Throughout this document, values are a machine-learned model's estimates of what the named functional would produce, not calculations or measurements. Some random noise has been added.

The value we adopt for the ML-predicted r²SCAN relaxed work of adhesion of copper(111) on Ti-terminated Ti2SC(0001) with 1.1e15 Zr atoms per square centimetre between them (remark: not checked against measurements) is about 3.24 J/m^2.
ML-predicted r2SCAN+rVV10 | the magnesium(0001)/yttrium monosilicide (010) interface with 9.2e14 atoms/cm² of Ti (remark: this method has passed no lab check, and failed one on pairs that react) | relaxed work of adhesion | about 2.4 J/m^2
For a layer of molybdenum(110) on a substrate of rock salt-type tantalum nitride (001) with 11.4 atoms/nm² of C sandwiched between them (remark: not checked against measurements), the relaxed film-substrate work of separation at the ML-predicted r²SCAN level of theory is 3.1 J/m^2.
The ML-predicted r²SCAN number for the relaxed work of separation (cost per unit area of detaching the film, with the impurity on the more favourable face) of the platinum(001)-on-strontium hafnate (001) interface carrying 1.4e15 H atoms per square centimetre (remark: not checked against measurements) is 0.9 J/m^2.
For the molybdenum(110)/scandium oxide (110) junction incorporating 0.89 ML of O (remark: this method failed a lab check: a work of adhesion's change between two substrates), the relaxed adhesion energy (work per area to split the interface, minimized over which surface keeps the impurity) expected from ML-predicted r2SCAN+rVV10 is 1.0 J/m^2.
The ML-predicted r²SCAN data give the interfacial work of separation for chromium(110) on yttrium oxide (110) with a sheet density of 7.6e14 B atoms per cm² between them (remark: not checked against measurements) as 1.75 J/m^2.
In this work, the relaxed adhesion energy (work per area to split the interface, minimized over which surface keeps the impurity) for the CuPd(110)/tetragonal zirconia-type hafnium oxide (101) junction incorporating 1/4 ML of C (remark: not checked against measurements) at the ML-predicted r²SCAN level is 0.7 J/m^2.
The value we adopt for the ML-predicted r²SCAN relaxed interfacial work of separation of the interface between zinc(0001) and C-terminated tungsten carbide (0001) containing F at an areal density of 9.8 nm^-2 (remark: not checked against measurements) is 2.8 J/m^2.
Property: impurity-modified work of separation; system: cobalt monosilicide (110) covered first with F at 1/4 monolayer coverage and then with CuZn(110) (remark: not checked against measurements); ML-predicted r²SCAN value: 1.1 J/m^2.
The ML-predicted r²SCAN data give the impurity-modified work of separation for the copper(111)/nickel germanide (111) interface after the addition of 11.0 atoms of Si per square nanometre (remark: not checked against measurements) as 1.5 J/m^2.
At the ML-predicted r2SCAN+rVV10 level, the relaxed separation energy per unit area for nickel monoaluminide (110) in contact with hafnium disilicide (101) across an interface containing 1.4e15 Cr atoms per square centimetre (remark: this method has passed no lab check, and failed one on pairs that react) is 3.5 J/m^2.
For the iron(110)/O-terminated PdCoO2(0001) junction incorporating N at a coverage of 0.17 ML (remark: this method has passed no lab check, and failed one on pairs that react), ML-predicted r2SCAN+rVV10 gives the relaxed work of separation (impurity left on the energetically preferred surface) as 3.5 J/m^2.
